Output of a DFT surrogate:

* Ca2LaSbO6 (C2/m), neutral O vacancy, O-rich: ML-r2SCAN defect formation energy 4.42 eV
* amorphous Sr50Co30Zr20 oxide: ML-r2SCAN+rVV10 (remark: a learned potential made the glass) formation energy -2.92 eV/atom
* AlHfO$_3$F (Pc, #7): ML-r2SCAN static permittivity 14.6
* PrPt$_5$ (P6/mmm, #191): ML-r2SCAN plasma frequency 5.06 eV
* NiP4F12 (I-43m): ML-r2SCAN+rVV10 shear modulus 4.86 GPa
* MgHg$_2$Se$_3$ (Imm2, #44), (010) facet, from the bulk band edges: ML-HSE06 ionization potential 6.33 eV
* ZrSi on GaP(110): ML-r2SCAN with HSE06 band edges (remark: this method failed a lab check) electron barrier 1.08 eV
* Mg2HgSe3 (Cc), H on Se's site, in the growth that favours it most: ML-r2SCAN+rVV10 with HSE06 band edges (remark: further charges may be stable) formation energy with Fermi level in mid gap 1.66 eV
* MgZrTa2O8 (C2/c), (001) surface: ML-r2SCAN ionization potential 7.58 eV
* Y$_4$Co$_2$Si (Fd-3m, #227), Co–Y exchange defect, charge: 0: ML-r2SCAN energy to exchange two nearby atoms 2.83 eV
* RhPd2B3 (P4/mmm): ML-r2SCAN shear modulus 78 GPa
* Fe$_2$Al$_2$O$_5$ (C2/c, #15): ML-HSE06 energy of formation -2.41 eV per atom